Surrogate-model predictions

Formula & Symmetry & System & Method & Remark & Result \\
\hline
4H-SiC & - & vanadium at an interstitial site neighboring silicon-site aluminum & estimated HSE06 & shallow levels aren't counted & trap level E$_{t}$ − E$_{v}$ (2+/+) 1.06 eV \\
beta-Ga$_{2}$O$_{3}$ & C2/m, #12 & defect pair of an aluminum-for-gallium substitution and a vanadium interstitial defect & ML-estimated hybrid DFT (HSE06) & shallow levels aren't counted & double donor level (2+/1+) above E$_{v}$ 3.2 eV \\
HfO2 & Pca21 & B on Hf's site next to C on O's site & ML-HSE06 & shallow levels aren't counted & thermodynamic +3/+1 level above the valence band 3.36 eV \\
α-quartz SiO2 & - & Ga on Si's site next to interstitial H & ML-estimated HSE06 & shallow levels aren't counted & transition level for 0/-2 relative to the VBM 6.44 eV \\